Properties predicted by machine learning for materials that may not exist (not calculations):

[ML-r2SCAN+rVV10] C14H12F3NO4 (P-1): hole effective mass mp* = 12.1 m_e
[ML-r2SCAN+U] HfV2MoSe6 (Fm-3m): hole effective mass mp* = 1.60 m_e
[ML-r2SCAN+U] CoW2Bi2O10 (C2/c): hole effective mass mp* = 4.6 m_e
[ML-r2SCAN+rVV10] Sr2Ca3Sb4 (P4_1): hole effective mass mp* = 0.85 m_e
[ML-r2SCAN+rVV10] C12H10ClS3O4 (P-1): hole effective mass mp* = 6.1 m_e
[ML-r2SCAN+rVV10] Cs3Tl21HO8F7 (P63/mmc): hole effective mass mp* = 1.28 m_e
[ML-r2SCAN] CaSiN2 (I-42d): hole effective mass mp* = 1.26 m_e
[ML-r2SCAN] K2Zn(SO4)2 (P2_1/c): hole effective mass mp* = 16.4 m_e
[ML-r2SCAN+rVV10] Tl3Cd2SbSe6 (C2/m): hole effective mass mp* = 0.38 m_e
[ML-r2SCAN] InGa5Si2Ag2O14 (I-4): hole effective mass mp* = 13.7 m_e
[ML-HSE06 with spin-orbit coupling where it matters, averaged at 300 K, over all directions] BaYAgSe3 (Pnma): ⟨mh*⟩ (HSE06) = 0.68 m_e
[ML-r2SCAN+rVV10] Ca2PaAs3 (C2/m): hole effective mass mp* = 1.55 m_e